Estimates, from a fitted model

# ML-estimated C11 [GPa]; ML-estimated incompressibility [gigapascals]; ML-estimated highest optical phonon frequency [wavenumbers]
As2Au = 150 100 221
MnGaPd2 = 149 138 205
Rb2CdBr4 = 27.9 13.7 174
V0.8Pd0.2 = 298 189 304
Ag2TiF6 = 66 43.0 641
TiO0.7B1.27 (P6/mmm, #191) = 506 237 856
DyS2 = 151 90 381
CsCl0.66Br0.34 = 35.3 17.5 115